Q: What does ML-DFT (r2SCAN) give for a neutral Mn vacancy in tetragonal Mn2CaGe2 in I4/mmm (under manganese-rich conditions)?
A: The defect formation energy is 1.43 eV.

Task: estimate the ML-DFT (r2SCAN) result for a neutral Se vacancy in tetragonal GaCuSe2 in I-42d (under selenium-rich conditions).
Answer: defect formation energy 2.83 eV

Task: estimate the ML-DFT (r2SCAN) result for a neutral Sn vacancy in ilmenite-type SnCaO3 (under tin-rich conditions).
Answer: defect formation energy 10.60 eV

Q: What does ML-r2SCAN+U give for a neutral Pd vacancy in trigonal IrPdCoO6 in P-31c (under palladium-rich conditions)?
A: The defect formation energy is 4.88 eV.

Task: estimate the ML-r2SCAN+U result for a neutral Sr vacancy in monoclinic Ni5Sr5O14 in C2 (under strontium-rich conditions).
Answer: defect formation energy 8.82 eV

Task: estimate the ML-DFT (r2SCAN) result for a neutral O vacancy in orthorhombic SnZrO4 in Cmmm (under oxygen-rich conditions).
Answer: defect formation energy 4.86 eV

Q: What does ML-DFT (r2SCAN) give for a neutral Fe vacancy in orthorhombic IrFeCd in Imma (under iron-rich conditions)?
A: The defect formation energy is 1.31 eV.

Task: estimate the ML-DFT (r2SCAN) result for a neutral Ni vacancy in trigonal Ni3Sr in P3m1 (under nickel-rich conditions).
Answer: defect formation energy 0.54 eV